Approximate values from a learned model (not calculations):

ML-r2SCAN+rVV10 gives La6AuSn5 in C2/m, No. 12 an estimated band gap of 0.00 eV.

ML-r2SCAN+rVV10 with HSE06 band edges gives the V_Rb defect in Rb2SiS3 in P-1, No. 2 (remark: further charges may be stable) a (0/1−) charge transition level above the VBM of 1.15 eV.

ML-HSE06 on a learned potential's paths predicts that V_O migration in La2O(CN2)2 in C2/c, No. 15 (ion charge: -2, path: the easiest) has an activation barrier for hopping of 1.43 eV.

ML-r2SCAN+rVV10 gives amorphous sodium silicon titanium oxide (Na0.61Si0.24Ti0.15O1.085) (remark: a learned potential made the glass) a mass density (ρ) of 2.70 g/cm³.

ML-DFT-r2SCAN gives Ho8MnAl3 in P63mc, No. 186 (remark: 4f levels left out) an estimated band gap of 0.00 eV.

ML-DFT-HSE06 predicts that RbNb2PS10 in P-4, No. 81 has an optical permittivity ε_opt of 4.88.

ML-r2SCAN with HSE06 band edges predicts that the ZrRh3/ZnSe(001) interface (remark: this method failed a lab check) has a Schottky barrier to the conduction band of 1.02 eV.

ML-r2SCAN+rVV10 gives MnIn2Zr2S6 in C2/m (at 300 K) a lattice thermal conductivity κ_l in the absence of isotopic disorder of 0.97 W/m-K.